Rough figures, taken from calculations and perturbed at random

At the approximate hybrid DFT (HSE06) level, the vacancy-Ti pair (V_Zr–Ti_Zr) in baddeleyite (ZrO₂) (remark: the host may rearrange around Ti_Zr–v_Zr(0); Ti_Zr–v_Zr can rearrange into a lower defect; the host may rearrange around v_Zr(0); v_Zr can rearrange into a lower defect) shows an E_bind (Ti_Zr⁰ + V_Zr⁰ -> (Ti_Zr–V_Zr)⁰, energy released on pairing) of 0.61 eV.

At the approximate hybrid DFT (HSE06) level, the F-Al pair (F_O–Al_Sc) in C-type Sc₂O₃ shows an E_bind (Al_Sc⁰ + F_O⁻ -> (Al_Sc–F_O)⁻, energy released on pairing) of -0.04 eV.

According to approximate hybrid DFT (HSE06), the N-N pair (N_O–N_O) in Si₂N₂O (Cmc2₁) has an E_bind (N_O⁰ + N_O⁺ -> (N_O–N_O)⁺, energy released on pairing) of 2.05 eV.

According to approximate hybrid DFT (HSE06), the B–vacancy pair (V_Si–B_Si) in Si has an E_bind (neutral defects, energy released on pairing) of 1.56 eV.